Estimates, from a fitted model

ML-estimated energy gap [eV]:
CsBiTe2 is 0.54
P31 DyTiBO5 is 3.63
HoFe0.37Cr0.63O3 is 2.00
NaNb3Pd2Se4O20 is 2.31
Pt0.3Ba2.7SnSb2Se8 is 0.92
CuGa0.94In0.06SSe is 2.03
AlOF is 9.91
TlVS3 is 0.95
Ni2S3O8 is 4.01
BiCaOTe is 0.83
In0.99Al0.01Se is 1.32
Ag2Sb2Te3Se is 0.36
LiAs2.82P0.18H2O9 is 5.09
Yb2Be2SiO7 is 4.27
LaH2.726F0.174 is 2.50
BSI is 3.36
BiClLaO4Ru is 1.32
Na3Al6ClO10 is 6.13
lithium chlorate (LiClO3) is 8.09
IrInS (Pca21, #29) is 1.08
K2La2Ru3O10 is 0.52
F2 is 6.13
Sn0.9Co0.1S2 is 1.81
RbTb2Ag3Se5 is 1.71